Estimated by a model fitted to DFT

With surrogate r2SCAN+rVV10, we obtain for CsCl-type VTc(100)/tetragonal WSi2(001) a work of separation of 5 J m⁻².
Calculations on cubic LaPd3(110)/rhombohedral Ti8C5(01-15) with surrogate r2SCAN+rVV10 yield a work of separation of 3.5 J m⁻².
With surrogate r2SCAN+rVV10, we obtain for Fm-3m KBr(100) on Fm-3m CaSe(100) a work of separation of 0.2 J m⁻².
With surrogate r2SCAN+rVV10, we obtain for cubic RuAl(110)/cubic TiC(100) a work of separation of 3.5 J m⁻².
With surrogate r2SCAN+rVV10, we obtain for tetragonal Hf3Si2(100)/monoclinic BiVO4(010) (remark: this method failed a lab check: work of separation) a work of separation of 2.9 J m⁻².
With surrogate r2SCAN+rVV10, we obtain for cubic HfN(100)/tetragonal NiF2(110) (remark: this method failed a lab check: work of separation) a work of separation of 1.6 J m⁻².
Calculations on Fm-3m InTe(111) on I4/mmm Bi2O2Se(101) with surrogate r2SCAN+rVV10 (remark: this method failed a lab check: work of separation) yield a work of separation of 0.6 J m⁻².
With surrogate r2SCAN+rVV10, we obtain for trigonal PtSe2(0001)/cubic Nb3Pt(111) a work of separation of 2.7 J m⁻².
With surrogate r2SCAN+rVV10, we obtain for cubic Fe(110)/tetragonal BaNb7O9(001) a work of separation of 1.9 J m⁻².
With surrogate r2SCAN+rVV10, we obtain for cubic ZrRh3(100)/3C-Ag(111) a work of separation of 2.9 J m⁻².
Calculations on bct In(001)/cubic Co2MnSi(110) with surrogate r2SCAN+rVV10 yield a work of separation of 2.2 J m⁻².
With surrogate r2SCAN+rVV10, we obtain for P6/mmm LaCu2(0001) on Fm-3m K2Te(111) (remark: this method failed a lab check: work of separation) a work of separation of 0.5 J m⁻².